At the ML-r²SCAN level, the Ga–Ni exchange defect in trigonal Ga3 Ni2 in P3̄m1 (charge: 0) shows a site-exchange energy for two neighboring atoms of 2.0 eV.

At the ML-r2SCAN+rVV10 level, amorphous Y45Si29Hf14Sr12 oxide (remark: a learned potential made the glass) shows a density ρ of 5.0 g cm⁻³.